Estimates from a network trained on simulations for possibly hypothetical materials:

When the a-B0.6Tm0.4O1.5–GaN interface is calculated with ML-r2SCAN with hybrid band edges (remark: a learned potential made the glass; this method failed a lab check; 4f levels left out), the electron injection barrier is 3.2 eV.
When BiF9Sc2 (space group P-1) is calculated with ML-r²SCAN, the CBM effective mass is 2.6 m_e.
When NaZn2InTe4 (space group I-42m) is calculated with ML-HSEsol, the low-frequency dielectric constant is 10.
When Al(111) on Y2Si2O7(111) (thortveitite structure) is calculated with ML-r2SCAN+rVV10 with HSE06 band edges, the n-type SBH is 1.8 eV.